Estimates for ideal, clean interfaces

compound  functional  work per unit area to separate the interface into two free surfaces [J m⁻²]
P63/mmc MoS2(0001) on Pna21 BeSiN2(100)  estimated r²SCAN+rVV10  0.43